{"compound": "Nb₂CsO₆", "space_group": "Fd3̄m, no. 227", "method": "ML-r²SCAN", "estimated VBM–CBM gap [eV]": 0.0}
{"compound": "W₂NiMgO₈", "space_group": "P1, no. 1", "method": "ML-r2SCAN+rVV10", "estimated VBM–CBM gap [eV]": 2.6}
{"compound": "Sn₆AuSr₂", "space_group": "Amm2, no. 38", "method": "ML-r2SCAN+rVV10", "estimated VBM–CBM gap [eV]": 0.0}
{"compound": "Pt₃Pd₉Sn₆Mn", "space_group": "R3̄m, no. 166", "method": "ML-r²SCAN", "estimated VBM–CBM gap [eV]": 0.0}
{"compound": "IrRh₄Mo", "space_group": "Cmmm, no. 65", "method": "ML-r²SCAN", "estimated VBM–CBM gap [eV]": 0.0}
{"compound": "Lu₅ScN₆", "space_group": "P31m, no. 157", "method": "ML-r²SCAN", "estimated VBM–CBM gap [eV]": 0.5}
{"compound": "Ni₂Sc₈GeB₃", "space_group": "R3̄m, no. 166", "method": "ML-r²SCAN", "estimated VBM–CBM gap [eV]": 0.0}
{"compound": "SnIn₅AlMg₇Ca₄", "space_group": "P4/mmm, no. 123", "method": "ML-r2SCAN+rVV10", "estimated VBM–CBM gap [eV]": 0.0}
{"compound": "AlAuPdTi", "space_group": "F4̄3m, no. 216", "method": "ML-r²SCAN", "estimated VBM–CBM gap [eV]": 0.0}
{"compound": "CrZr₆P₄S₅", "space_group": "Cmmm, no. 65", "method": "ML-r²SCAN", "estimated VBM–CBM gap [eV]": 0.0}
{"compound": "Cu₈Sr₁₅BaO₂₄", "space_group": "C2, no. 5", "method": "ML-r2SCAN+U", "estimated VBM–CBM gap [eV]": 1.6}
{"compound": "Zr2AgAl8", "space_group": "P4/mmm", "method": "ML-r²SCAN", "estimated VBM–CBM gap [eV]": 0.0}